Output of a DFT surrogate for materials that may not exist (not first-principles results)

Fm-3m ZrN(100) on I41/amd ScPO4(110) by ML-r²SCAN+rVV10 (remark: this method failed a lab check) => work per unit area to separate the interface into two free surfaces 1.0 J m-2
SiGe (110) with a Pd₇Se₄ (100) overlayer by ML-r²SCAN+rVV10 (remark: this method failed a lab check) => work per unit area to separate the interface into two free surfaces 2.5 J m-2